Estimates, from a fitted model

For each compound: ML-estimated thermal conductivity [W/(m K)]; ML-estimated formation energy [eV/atom]; ML-estimated bulk modulus [GPa]; ML-estimated hardness [gigapascals]; ML-estimated polycrystalline shear modulus [gigapascals]
H18TeSe12, 1.2 -0.11 11 0.65 5.1
Be0.9Zn0.1O, 22 -2.98 200 12.0 120
cesium zinc trifluoride, 2.0 -2.86 43 1.90 23
selenium monoxide, 3.7 -0.55 19 1.63 11
Ge2 Te6 Zn3, 1.8 -0.34 33 1.71 16
Ag5 Er2 S10 Sb3, 0.39 -0.73 51 1.38 20
B3 Eu1 Ni4 O16 Tm4, 3.2 -2.88 170 10.6 73
Mn2 S7 Sm2, 1.5 -1.50 68 3.28 35
Cu1 O6 Pb1 Se2, 1.6 -1.02 37 2.34 18
Te0.2Se0.8Cl, 0.58 -0.40 12 0.59 5.8
Bi1 Cd1 K1, 1.3 -0.36 22 0.88 12
Ni1 Yb1 Zn4, 35 -0.36 90 4.17 42
Ge1 Mn1 Te2, 1.6 -0.34 33 1.48 19
Al4GeO8, 10 -3.11 190 14.5 110
GePbS2, 0.8 -0.47 41 1.04 18
NaLu0.28Y0.72F4, 3.6 -4.00 75 2.13 33
Ca4 Lu1 O10 Sb3, 1.7 -2.65 61 4.45 30
S13 Sb4 Tl12, 0.43 -0.37 20 0.463 7.3
Ba0.7Sr0.3SnO3, 3.8 -2.58 170 10.0 100
In2NiO4 spinel, 7.1 -1.72 180 8.5 56
Tl4Ge2Se5, 0.43 -0.39 22 0.76 9
KDySeO, 2.8 -2.59 58 2.53 32
Si0.36Sn0.64O2, 29 -2.35 210 14.3 110
Ca3 F20 Ni1 Pb3, 1.7 -2.72 14 1.86 15